orthorhombic Na2MgCl4 [Pnma] by ML-r²SCAN -> high-frequency dielectric constant 2.28
HfMnCuPbO6 [P3] by ML-r²SCAN -> high-frequency dielectric constant 7.63
monoclinic ZnSb4O9 [P2/c] by ML-r²SCAN -> high-frequency dielectric constant 4.67
monoclinic Ca2SiTe4 [P2_1/m] by ML-HSE06 -> high-frequency dielectric constant 7.02
triclinic Li2HfGe3H6O12 [P1] by ML-r²SCAN -> r2SCAN-calculated ε_inf 2.76
orthorhombic PbGd2ZrO7 [Imma] by ML-HSE06 -> high-frequency dielectric constant 4.38
monoclinic Bi2CuSbO6 [P2_1/c] by ML-HSE06, on the structure from r2SCAN -> ε_∞ (HSE06) 5.31
AuRuS2 [R-3m] by ML-r²SCAN -> high-frequency dielectric constant 13.3
orthorhombic Ca9Te6Mo2WSe9 [Cmc2_1] by ML-HSE06 -> high-frequency dielectric constant 7.08
triclinic OsN3F2 [P-1] by ML-r²SCAN -> r2SCAN-calculated ε_inf 3.24
La2ZrN2S2 [I4/mmm] by ML-HSE06 -> high-frequency dielectric constant 7.71
sulvanite-type copper tantalum telluride by ML-HSEsol -> high-frequency dielectric constant 8.0
tetragonal KAgYTaO5 [P4/nmm] by ML-HSE06 -> high-frequency dielectric constant 3.54
orthorhombic Ga8AsSe8S4 [Amm2] by ML-r²SCAN -> r2SCAN-calculated ε_inf 6.09
triclinic Ba2SrLaAu2F15 [P-1] by ML-r²SCAN -> r2SCAN-calculated ε_inf 2.56
cubic MgCr2Se4 [Fd-3m] by ML-r2SCAN and HSE06 -> high-frequency dielectric constant 7.75
monoclinic yttrium metaborate [C2] by ML-r²SCAN -> r2SCAN-calculated ε_inf 2.82
orthorhombic BaCa2(AsO4)2 [P222] by ML-HSE06 -> high-frequency dielectric constant 2.94
ZnTlGaSe3S [P1] by ML-r2SCAN and r2SCAN+rVV10 -> high-frequency dielectric constant 7.30
monoclinic Y2OSe2 [P2_1/c] by ML-r²SCAN -> high-frequency dielectric constant 6.41
monoclinic GaAg3Mo3P2O13 [C2] by ML-HSE06 -> high-frequency dielectric constant 4.34
monoclinic Ca2AlNbO6 [P2_1/c] by ML-r²SCAN -> r2SCAN-calculated ε_inf 4.24
monoclinic Cu2CdZrSeO3 [Cm] by ML-r²SCAN -> r2SCAN-calculated ε_inf 7.10
tetragonal MgB26 [P-4n2] by ML-r²SCAN -> r2SCAN-calculated ε_inf 9.3
trigonal NiInPuO6 [P-31c] by ML-HSE06 -> high-frequency dielectric constant 5.53
Zn2GaGeSiN5 [Iba2] by ML-r²SCAN -> r2SCAN-calculated ε_inf 5.32
H11C13SBrN2 [P212121] by ML-r²SCAN -> r2SCAN-calculated ε_inf 3.01
triclinic LaIrO4 [P-1] by ML-HSE06 -> high-frequency dielectric constant 6.59
tetragonal RaAu2O2 [I4_1/amd] by ML-HSE06 -> high-frequency dielectric constant 5.22
trigonal La3PrAl2O9 [P-3m1] by ML-HSE06 -> high-frequency dielectric constant 4.33
trigonal BaNb2GeO8 [P-3] by ML-HSE06 -> high-frequency dielectric constant 3.27
orthorhombic ZnSc2S4 [Pnma] by ML-r²SCAN -> r2SCAN-calculated ε_inf 6.64